Estimates for ideal, clean interfaces

Formula	Method	Remark	Work of separation [J/m²]
Pm-3m SrTl(100) on Pnma LaLuO3(100)	ML-r2SCAN+rVV10	this method failed a lab check: work of separation	1
Fm-3m ZrN(100) on R-3m Bi(0001)	ML-r2SCAN+rVV10	-	0.9
WSi2(110) with a Cu3Au(111) overlayer	ML-r2SCAN+rVV10	-	3.3
P42/mnm IrO2(100) on R-3m Bi2Te3(0001)	ML-r2SCAN+rVV10	this method failed a lab check: work of separation	0.5